About these data: all values are estimated by a machine-learned model of the named method and are neither calculated nor measured. Some random noise has been added.

If ML-estimated r²SCAN is used for the W_i defect at an interface site in the Sc/SiGe(110) stack (remark: an idealized interface), the resulting interface segregation energy is about -2.1 eV.
For interstitial Sc sitting between the Zr5Pb3 (relaxed from COD 1522609) film and the Si(001) surface (remark: an idealized interface), the segregation energy (best interface site versus semiconductor bulk, negative values favour pile-up) at the ML-estimated r²SCAN level of theory is about -2.0 eV.
Question: For a single Pt interstitial at the plane of contact between SiO2 and Ge(001) (remark: an idealized interface; a learned potential made the glass), what is the dopant segregation energy (best interface site relative to the semiconductor interior, negative if the interface is preferred) in ML-estimated r²SCAN? Answer: -0.98 eV.
With ML-estimated r²SCAN, the solute segregation energy (energy with the dopant at its preferred interface site less that with it in the semiconductor) for one Sc atom in an interstitial position at the plane of contact between Lu3Si5 and Ge(001) (remark: an idealized interface) is -2.8 eV.
The best-site segregation energy obtained with ML-estimated r²SCAN for NiAs2 (relaxed from COD 9012572) on Si(001) with Sn at a site normally held by Si at the interface (remark: an idealized interface) is -0.2 eV.
If you need the bulk-to-interface transfer energy (dopant energy at the best interface site minus that in the semiconductor) for an interface between TiSi (FeB type) and SiGe(001) containing Ga on a host lattice site (remark: an idealized interface), ML-estimated r²SCAN gives -0.8 eV.
If ML-estimated r²SCAN is used for substitutional Mg on the Si site at the SiGe(110) face beneath a layer of Mg (hcp) (remark: an idealized interface), the resulting dopant segregation energy is -1.8 eV.
